Task: estimate the ML-r2SCAN+U result for CdV2O(PO4)2 in No. 62.
Answer: hole mass 4 m_e

Task: estimate the ML-DFT (r2SCAN) result for stillwellite-type lanthanum borogermanate in No. 144.
Answer: mean lattice thermal conductivity with one isotope of each element at 300 K by the Boltzmann equation in r2SCAN 3.2 W/(m K)

Q: What does ML-DFT (r2SCAN) give for Ni13In9 in No. 139?
A: The plasma frequency is 3.5 eV.

Q: What does ML-DFT (r2SCAN) give for TaNiGe2TeO in No. 164?
A: The bulk modulus is 48 GPa.

Q: What does ML-DFT (r2SCAN) give for C28H26N4O8(10-3) surface in No. 2?
A: The ionization potential is 5.6 eV.

Task: estimate the ML-DFT (r2SCAN) result for CsScH2As2O8 in P21/c.
Answer: static dielectric constant 8

Q: What does ML-DFT (r2SCAN) give for V5CrSn4 in P4/mmm?
A: The plasma frequency is 2.7 eV.

Task: estimate the ML-DFT (r2SCAN) result for OsZr on amorphous HfSiO4 (remark: a learned potential made the glass; this method failed a lab check).
Answer: effective work function 3.9 eV

Q: What does ML-r2SCAN+rVV10 give for 33.3Al2O3·21.7B2O3·38.8GeO2·6.2ZrO2 glass (remark: a learned potential made the glass)?
A: The density is 3.3 g/cm³.

Q: What does ML-r2SCAN+U give for Rb5Pd5O8(O2)2(10-1) surface in No. 12?
A: The surface energy is 0.5 J/m².

Q: What does ML-DFT (r2SCAN) give for Hf7Ta7TiNbRe7W in R-3m?
A: The predicted band gap is 0.0 eV.

Q: What does ML-r2SCAN+rVV10 give for RbLaHgTe3(041) surface in No. 63?
A: The ionization potential is 4.8 eV.

Task: estimate the ML-r2SCAN+rVV10 result for 69WO3·31GeO2 glass (remark: a learned potential made the glass).
Answer: density 4.9 g/cm³

Q: What does ML-DFT (r2SCAN) give for the GaV3/a-HfSiO4 interface (remark: a learned potential made the glass; this method failed a lab check)?
A: The effective work function is 4.2 eV.

Q: What does ML-r2SCAN+rVV10 give for Li3Cd3Te3As5 in No. 148?
A: The mean electron effective mass is 0.3 electron masses.

Task: estimate the ML-r2SCAN+rVV10 result for the zirconium silicon selenide/1L-SnS2 contact.
Answer: unrelaxed work of separation 0.2 J/m²

Task: estimate the ML-r2SCAN+rVV10 with HSE06 band edges result for the tantalum nitride (100)/1L-GaTe contact (remark: this method failed a lab check).
Answer: electron barrier 0.5 eV

Q: What does ML-DFT-PBEsol give for zinc metasilicate in No. 4?
A: The bulk modulus is 56 GPa.

Task: estimate the ML-r2SCAN+rVV10 with HSE06 band edges result for orthorhombic perovskite-structured calcium zirconate (001) with a lead (001) overlayer.
Answer: electron barrier 1.9 eV

Q: What does ML-r2SCAN+rVV10 with HSE06 band edges give for R3m MoS2(0001) on Fd-3m Ge(110), fit 2?
A: The valence offset (film less substrate) is -0.8 eV.

Task: estimate the ML-r2SCAN+rVV10 result for the molybdenum disilicide (110)/1L-MoSe2 contact.
Answer: unrelaxed work of separation 0.8 J/m²

Q: What does ML-DFT (r2SCAN) give for CaPd2Ag2(001) surface in No. 139?
A: The work function is 3.8 eV.

Q: What does ML-r2SCAN+rVV10 give for 48.4Al2O3·36.1ZrO2·15.6Y2O3 glass (remark: a learned potential made the glass)?
A: The Young's modulus is 137 GPa.

Task: estimate the ML-DFT (r2SCAN) result for Mg3SiN(001) surface in No. 141.
Answer: adsorption energy of H by r2SCAN -0.5 eV